crystal  symmetry  method  remark  result
ordered Sc2Te0.5Se0.5  #75  ML-DFT-r2SCAN  -  bulk modulus B 72 GPa
amorphous Ga68Zn27Ba5 oxide  -  ML-r²SCAN+rVV10  a learned potential made the glass  modulus of elasticity 97 GPa